ML-r2SCAN+rVV10 predicts that GaInAg₂Se₄ (space group I4̄, tetragonal) has an estimated hydrostatic deformation potential of the lowest direct gap (dE/d ln V) of -1.9 eV.

ML-HSE06 gives Ga₂BaGe₂O₈ (space group C2/c, monoclinic) a sub-gap reflectivity R of 0.061.